# Predictions of a model fitted to DFT for known or invented materials

ML-DFT-r2SCAN run on O4 Rb2 Zn1 Zr1 (110) surface (C222_1) finished: ionization potential (IP) = 4.37 eV
an ML model of a dielectric-dependent hybrid + spin-orbit coupling run on Sr0.5Ca0.5SnO3/Sr0.5Pb0.5HfO3 heterostructure (substrate: CaTiO3(001)) (remark: this method failed a lab check) finished: valence band offset of the first layer with respect to the second layer = -1.71 eV
ML-r²SCAN+rVV10 run on B2 P1 Sb1 (P-4m2) finished: shear modulus = 123 GPa
ML-r²SCAN+rVV10 run on Bi4 In3 Na3 Sn2 (I-43m) finished: ΔH_f = -0.14 eV atom⁻¹